Machine-learning estimates, not calculations

rhombohedral YOF (No. 166), tungsten interstitial migration, charge state +2 by estimated DFT (r2SCAN) → migration barrier 1.69 eV
cubic Sc2O3 (Ia-3), Sn on Sc's site next to interstitial Ni by ML-predicted hybrid DFT (HSE06) (remark: shallow levels aren't counted) → transition level above valence band (-1/-2) 5.64 eV
LiTaO3 (R3c), N migration by the interstitial mechanism, rhombohedral, charge +1 by ML-DFT (r2SCAN) → migration barrier 1.17 eV
rutile TiO2 (No. 136), molybdenum–vacancy pair moving on the titanium sublattice, charge state -2 by ML-DFT (r2SCAN) → migration barrier 2.23 eV
beta-Si3N4, pair made of an interstitial beryllium atom and a tantalum dopant on a silicon site by ML-predicted hybrid DFT (HSE06) → binding energy (positive if they attract) (Ta_Si(+1) + Be_i(0) → Ta_Si–Be_i(+1)) 1.25 eV
ZnTe, pair made of a niobium dopant on a zinc site and a carbon dopant on a tellurium site by ML-predicted hybrid DFT (HSE06) → binding energy (positive if they attract) (C_Te(0) + Nb_Zn(+1) → C_Te–Nb_Zn(+1)) 0.55 eV
MgO, pair made of an interstitial carbon atom and a strontium dopant on a magnesium site by estimated hybrid DFT (HSE06) (remark: shallow levels aren't counted) → transition level above valence band (+1/0) 3.31 eV
GaN, pair made of a zinc dopant on a gallium site and a cadmium dopant on a gallium site by surrogate hybrid DFT (HSE06) (remark: shallow levels aren't counted) → transition level below conduction band (-1/-2) 1.97 eV